Machine-learning estimates, not calculations

1. film of NbAs2(10-1) on DyH2(111): ML-estimated r2SCAN+rVV10 work of separation 1.71 J/m^2
2. film of Pd3Sn(110) on Na(111): ML-estimated r2SCAN+rVV10 work of separation 1.81 J/m^2
3. film of Mo2C(101) on BaTe2(100): ML-estimated r2SCAN+rVV10 (remark: this method failed a lab check: work of separation) work of separation 2.07 J/m^2
4. Pm-3m ErMg(111) on Pm-3m NbIr3(100): ML-estimated r2SCAN+rVV10 work of separation 4.47 J/m^2